Estimates for ideal, clean interfaces

Calculations on tetragonal Ta$_{4}$N$_{5}$(001)/cubic Li(100) with estimated r2SCAN+rVV10 yield a work of separation of 2.06 J/m².
With estimated r2SCAN+rVV10, we obtain for hexagonal Ti(0001)/hexagonal WC(10$\bar{1}$1) a work of separation of 5.44 J/m².
Calculations on orthorhombic Fe$_{3}$Al$_{2}$Si$_{4}$(001)/cubic Fe(100) with estimated r2SCAN+rVV10 yield a work of separation of 4.43 J/m².
Calculations on cubic Pt(111)/cubic Ni$_{3}$Si(100) with estimated r2SCAN+rVV10 yield a work of separation of 4.92 J/m².
With estimated r2SCAN+rVV10, we obtain for cubic CoSi$_{2}$(111)/cubic LaRu$_{2}$(100) a work of separation of 3.75 J/m².
Calculations on P21/m Nb2Se3(10-1) on Pm-3m TmAu(100) with estimated r2SCAN+rVV10 yield a work of separation of 2.05 J/m².
With estimated r2SCAN+rVV10, we obtain for P6/mmm YSi2(11-20) on Im-3m Na(110) a work of separation of 0.9 J/m².
With estimated r2SCAN+rVV10, we obtain for tetragonal Sn(100)/cubic VH$_{2}$(110) a work of separation of 1.53 J/m².
With estimated r2SCAN+rVV10, we obtain for orthorhombic VB(010)/hexagonal YB$_{2}$(10$\bar{1}$1) a work of separation of 3.92 J/m².
Calculations on cubic HfB$_{12}$(110)/cubic GaSb(110) with estimated r2SCAN+rVV10 (remark: this method failed a lab check: work of separation) yield a work of separation of 1.91 J/m².
With estimated r2SCAN+rVV10, we obtain for trigonal PdTe$_{2}$(0001)/tetragonal MnPt(110) a work of separation of 1.92 J/m².
Calculations on trigonal Sm$_{2}$O$_{2}$S(01$\bar{1}$1)/orthorhombic CdP$_{2}$(100) with estimated r2SCAN+rVV10 yield a work of separation of 0.51 J/m².
With estimated r2SCAN+rVV10, we obtain for cubic V$_{3}$Sn(111)/rhombohedral RbSmO$_{2}$(0001) (remark: this method failed a lab check: work of separation) a work of separation of 0.55 J/m².
With estimated r2SCAN+rVV10, we obtain for R-3m Bi4Se3(0001) on I4/mcm Mo2B(101) a work of separation of 2.23 J/m².
With estimated r2SCAN+rVV10, we obtain for rhombohedral GaBO$_{3}$(10$\bar{1}$1)/rhombohedral AlF$_{3}$(01$\bar{1}$2) a work of separation of 0.92 J/m².
With estimated r2SCAN+rVV10, we obtain for a film of CoAl(110) on NaTaO$_{3}$(120) (remark: this method failed a lab check: a work of adhesion's change between two substrates) a work of separation of 0.86 J/m².